{"compound": "Sr6TiO8", "space_group": "No. 225", "method": "ML-DFT-HSE06", "ε_∞": 3.3}
{"compound": "TiSnMoO7", "space_group": "No. 14", "method": "ML-PBE0", "ε_∞": 4.8}
{"compound": "CsHoZnSe3", "space_group": "No. 63", "method": "ML-DFT-r2SCAN", "ion-clamped dielectric constant (r²SCAN)": 5.0}
{"compound": "KH4B5C2O8", "space_group": "No. 28", "method": "ML-DFT-HSE06", "ε_∞": 2.4}
{"compound": "NaTaWS4", "space_group": "No. 59", "method": "ML-r²SCAN and PBEsol+U", "ε_∞": 10}
{"compound": "CaMg4Se4S", "space_group": "No. 15", "method": "ML-DFT-r2SCAN", "ion-clamped dielectric constant (r²SCAN)": 5.4}
{"compound": "LiHSeO3", "space_group": "No. 19", "method": "ML-DFT-r2SCAN", "ion-clamped dielectric constant (r²SCAN)": 2.7}
{"compound": "åkermanite-type Sr2CoSi2O7", "method": "ML-HSE06, on the structure from r²SCAN+U", "ε_∞": 2.8}